Rough figures, taken from calculations and perturbed at random

## BAs in F-43m, migration of the Mg_{B}–V_{B} pair, zinc-blende, q=-4
approximate r²SCAN results
remark: The guest and the vacancy have formal charges of one sign, so they may repel, and be kept together only by the definition; The r2SCAN search in 216 sites also met a path whose top is at only about 3.3 eV; The program warned of excitonic_instability at the lowest form or on the highest hop, so an electronic state may not be the lowest; At the highest saddle the closed shell isn't the lowest electronic state; In r2SCAN a state with 2 unpaired electrons is lower at the lowest form or the saddle, and no path was calculated in it
migration barrier for 3D percolation: 3.18 eV

## HfO2 in Pca21, migration of the F_{O}–V_{O} pair, polar orthorhombic, q=+3
approximate r²SCAN results
remark: The guest and the vacancy have formal charges of one sign, so they may repel, and be kept together only by the definition
Em along [0 0 1]: 0.73 eV